Properties predicted by machine learning for possibly hypothetical materials (not first-principles results).

Task: estimate the ML-r2SCAN result for Ac6Ge6As3RuO30 in P2_1/c.
Answer: electronic permittivity 3.86

Task: estimate the ML-r2SCAN result for Ca4Ti7Si7Te16O16 in P21/c.
Answer: electronic permittivity 7.31

Task: estimate the ML-HSE06 result for Zn2Mn3O8 in P6_3mc.
Answer: electronic permittivity 5.69

Task: estimate the ML-r2SCAN result for NaSbO2(OH)2 in P2_1/c.
Answer: electronic permittivity by r2SCAN 2.98

Q: What does ML-r2SCAN give for ZnGeAsP in P1?
A: The electronic permittivity is 11.8.

Task: estimate the ML-r2SCAN result for MnCd2S3 in Cc.
Answer: electronic permittivity by r2SCAN 5.44

Task: estimate the ML-HSEsol result for Pd2CuNbSe4 in Fddd.
Answer: electronic permittivity 9.1

Q: What does ML-r2SCANh give for Mg2SnHfN4 in Pmn2_1?
A: The electronic permittivity is 4.98.